Estimated by a model fitted to DFT

Calculations on Ta on Hf's site next to interstitial Ni in monoclinic HfO2 (space group P21/c) with ML-HSE06 hybrid DFT yield a pair binding energy for Ta_Hf[-] + Ni_i[-] ⇌ (Ta_Hf-Ni_i)[2-] (energy cost of separating the pair) of 0.43 eV.
Calculations on a nearest-neighbor Si_As–Fe_Ga pair in zinc-blende GaAs with ML-HSE06 hybrid DFT (remark: shallow levels aren't counted) yield a (0/-) charge transition level above the VBM of 0.2 eV.
With estimated HSE06 hybrid DFT, we obtain for a nearest-neighbor Ni_i–Na_Al pair in α-Al2O3 (remark: shallow levels aren't counted) a (+/0) charge transition level above the VBM of 1.7 eV.
With ML-estimated HSE06 hybrid DFT, we obtain for a pair made of a vanadium interstitial and a P vacancy defect in ZB InP (remark: shallow levels aren't counted) a (2+/+) charge transition level above the VBM of 0.81 eV.
Calculations on Mg on Zr's site next to interstitial O in monoclinic ZrO2 (space group P21/c) with surrogate HSE06 hybrid DFT yield a pair binding energy for EF at the CBM (energy cost of separating the pair) of -0.42 eV.
Calculations on Se interstitial migration in ordered ferroelectric Hf0.5Zr0.5O2 (net charge +6) with ML-predicted HSE06 hybrid DFT yield a migration barrier of 2.61 eV.
Calculations on Hf interstitial migration in zinc-blende ZnS (singly positive) with estimated r2SCAN meta-GGA yield a migration barrier of 1.24 eV.
With estimated HSE06 hybrid DFT, we obtain for a nearest-neighbor Cr_i–S_N pair in hexagonal GaN a pair binding energy for neutral pair from neutral constituents (energy cost of separating the pair) of 0.1 eV.